These calculated values have been blurred a little, so none is exact

approximate HSE06 run on monoclinic HfO2, 1NN complex of Zr substituting for Hf with Zr occupying one Hf site finished: binding energy evaluated at mid-gap = -0.17 eV
approximate HSE06 run on cubic In2O3, Si-on-In substitution paired with the Ge-on-In substitution at nearest-neighbour distance finished: binding energy of the pair in charge state +2 = 0.15 eV
approximate HSE06 run on 4H-SiC (space group P63mc), complex of an aluminum atom occupying a silicon site and an extra, interstitial carbon atom finished: binding energy evaluated at the conduction band's bottom = -0.85 eV
approximate HSE06 run on α-quartz SiO2, S_O-F_i complex (remark: S_O–F_i(+3) can rearrange into a lower defect; S_O–F_i(+3) may not be converged; the host may rearrange around S_O–F_i(+3); S_O(+2) may not be converged; the host may rearrange around S_O(+2); F_i(+1) can rearrange into a lower defect; F_i can rearrange into a lower defect) finished: reaction energy gain for S_O(+2) + F_i(+1) → S_O–F_i(+3) = 2.16 eV
approximate HSE06 run on silicon, substitutional B on the Si site directly beside one Se atom in place of a host Si atom finished: neutral complex dissociation energy = 1.21 eV
approximate HSE06 run on beta-Ga2O3 (space group C2/m), complex of substitutional C on the O sublattice and a Si atom occupying a Ga site finished: reaction energy gain for C_O(0) + Si_Ga(+1) → C_O–Si_Ga(+1) = -0.03 eV
approximate HSE06 run on wurtzite GaN (space group P63mc), As on N's site next to C on Ga's site (remark: As_N–C_Ga can rearrange into a lower defect) finished: fixed-charge binding energy (q = +3) = 1.66 eV
approximate HSE06 run on α-Al2O3, single Al vacancy in the first coordination shell of Y substituting for Al (remark: Y_Al–v_Al can rearrange into a lower defect; v_Al can rearrange into a lower defect) finished: binding energy, neutral complex from neutral partners = 0.86 eV
approximate HSE06 run on wurtzite AlN, complex of boron at an aluminum site and a scandium atom occupying an aluminum site finished: binding energy associated with B_Al(0) + Sc_Al(0) + e⁻ → B_Al–Sc_Al(-1) = 0.29 eV
approximate HSE06 run on HfZrO4 (space group Pc), La at a site normally held by Hf paired with C on the O sublattice at nearest-neighbour distance, an ordered alloy finished: binding energy of the pair in charge state -3 = -0.88 eV
approximate HSE06 run on quartz-type GeO2, Hf_Ge-N_O pair finished: binding energy (positive if they attract) (Hf_Ge(0) + N_O(-1) → Hf_Ge–N_O(-1)) = -0.96 eV